compound & symmetry & case & functional & remark & result \\
\hline
CsRbSn2Bi2 & P3m1 & - & ML-r2SCAN+rVV10 & - & predicted band gap 0.13 eV \\
tetragonal Mg4 Pd2 Y1 & P4₂/mnm & - & ML-r²SCAN & - & formation energy -0.52 eV per atom \\
Ca2LaCu3 & C2/m & (131) surface & ML-RPBE & - & adsorption energy of N by RPBE -1.25 eV \\
rhombohedral Ca4 S3 Se2 Sn1 & R3̄m & Ru at an interstitial site (Ruᵢ) & an ML model of the study of a defect (r2SCAN, against HSE06's band edges) & further charges may be stable & defect's formation energy in mid-gap, under the growth that favours it 3.22 eV \\
cubic Mn1 Y2 Zn1 & Pm3̄m & - & ML-r²SCAN & - & mean linear thermal expansion at 300 K 14.1 ppm/K \\
Ti₃Sn/a-HfO₂, interfacial oxygen 2 nm⁻² & - & - & ML-r²SCAN & a learned potential made the glass; this method failed a lab check & effective work function 3.67 eV \\
orthorhombic Co16 Ge17 Nb9 Ni3 Ti6 & Pnma & - & ML-r²SCAN & - & shear modulus 102 GPa \\
tetragonal B4 Co4 Lu1 & P4₂/n & - & ML-r²SCAN & - & shear modulus 118 GPa \\
monoclinic LiH₂AsO₄·H₂O(101) & P2₁/m & from the bulk band edges & ML-r2SCAN+rVV10 & - & ionization energy 7.86 eV \\
rhombohedral zinc orthoborate & R3c & O-site Cl (ClO) & ML-HSE06 & further charges may be stable & transition level above valence band (0/-1) 4.50 eV \\
cubic GeTe(111)/cubic BaSnO₃(100), lattice match 2 & - & - & ML-r2SCAN+rVV10 & this method failed a lab check & work of separation 0.96 J/m² \\
rhombohedral Cu1 Mn1 Mo2 O6 & R3 & - & ML-r2SCAN+U & - & bulk modulus 167 GPa \\
P63/mmc Nb2AlC(0001) on R3m InGaZnO4(11-20) & - & - & ML-r2SCAN+rVV10 with HSE06 band edges & this method failed a lab check & electron barrier -0.15 eV \\
monoclinic O7 P1 Sm3 & C2/m & - & ML-r²SCAN & - & formation energy -3.49 eV per atom \\
F-43m AlSb(110) on C2/m TaSb2(10-1) & - & - & ML-r2SCAN+rVV10 & this method failed a lab check & work of separation 0.80 J/m² \\
orthorhombic ZrGeTe₄(010)/orthorhombic ScAlO₃(100) interface & - & - & ML-r2SCAN+rVV10 with HSE06 band edges & - & valence offset (film less substrate) 3.15 eV \\
Cs2NaAlCl6 & Fm-3m & Al vacancy, in the growth that favours it most & ML-r2SCAN+rVV10 with HSE06 band edges & further charges may be stable & formation energy with Fermi level in mid gap 1.86 eV \\
DyAmO3 & P-1 & - & ML-r²SCAN & - & mean lattice thermal conductivity with one isotope of each element at 300 K by the Boltzmann equation in r2SCAN 3.4 W/(m K) \\
tetragonal Ge3 Ni3 Ti2 Zr1 & I4mm & - & ML-r²SCAN & - & predicted band gap 0.00 eV \\
monoclinic Al3 Ga4 Mn3 Y4 Zn10 & C2/m & - & ML-r2SCAN, quasi-harmonic to first order & - & mean linear thermal expansion at 300 K by r2SCAN 15.8 10⁻⁶/K \\
monoclinic Cu5 Pd5 Pt2 & C2/m & - & ML-r²SCAN & - & plasma frequency 4.44 eV \\
cubic Al12 Ba8 Ca1 Ge1 O24 & Pm3̄m & - & ML-r²SCAN & without LO-TO splitting & highest zone-center phonon 902 cm⁻¹ \\
Fm-3m LaSe(100) on I-42m Cu2CdGeTe4(110) & - & - & ML-r2SCAN+rVV10 with HSE06 band edges & this method failed a lab check & electron barrier 0.13 eV \\
orthorhombic ordered In₀.₂₅Ga₀.₇₅ & Cmcm & - & ML-r²SCAN & - & plasma frequency 7.96 eV \\